A fitted model's guesses for real and hypothetical materials (not first-principles results)

Crystal & Space group & Functional & Distance to the next conduction band of its spin [eV] \\
\hline
Mg2CoTaO6 & I4/mmm & ML-r2SCAN+U & 0.06 \\
YSc4Mn4FeO16 & Pc & ML-r2SCAN+U & 0.14 \\
FeAsO3 & P21/m & ML-r2SCAN+U & 0.02 \\
SrMn2Nb2O8 & Amm2 & ML-r2SCAN+U & 0.16 \\
V3IrWSeF13 & P3 & ML-r2SCAN+U & 0.33 \\
Mn8H9CoNS6 & P-1 & ML-r2SCAN+rVV10 & 0.12 \\
Ba2CrOF6 & Cc & ML-r2SCAN+U & 0.57 \\
La3MnGaS7 & R3m & ML-r2SCAN meta-GGA & 0.01 \\
CaNi3Cr8O16 & P-4m2 & ML-r2SCAN+U & 0.01 \\
Sr3NiO4 & Immm & ML-r2SCAN+U & 0.77 \\
Ca2NpMnO6 & P-1 & ML-r2SCAN meta-GGA & 0.16 \\
Rb3NaNp2Bi6 & Pnma & ML-r2SCAN+rVV10 & 0.00 \\
SrNi(SO4)2 & R-3 & ML-r2SCAN+U & 0.02 \\
Cs3U2Nb2O11 & I-4 & ML-r2SCAN+U & 0.04 \\
vanadium oxymonochloride (VOCl) & P21 & ML-r2SCAN meta-GGA & 0.02 \\
NaAg2GdBr6 & R3 & ML-r2SCAN+U & 0.02 \\
FeZnPt2O6 & Cmmm & ML-r2SCAN+U & 0.12 \\
Sr4Mn2NCl9 & P-421m & ML-r2SCAN+U & 0.02 \\
NiSiF6 & R32 & ML-r2SCAN meta-GGA & 0.03 \\
Y3RuO7 & C2221 & ML-r2SCAN meta-GGA & 0.16 \\
BaCoPdO6 & P1 & ML-r2SCAN+U & 0.09 \\
Ge2H8MnN10 & P21 & ML-r2SCAN+rVV10 & 0.15 \\
BiRuF6 & R-3 & ML-r2SCAN meta-GGA & 1.30 \\
AgEuP4O12 & P21/c & ML-r2SCAN meta-GGA & 0.00 \\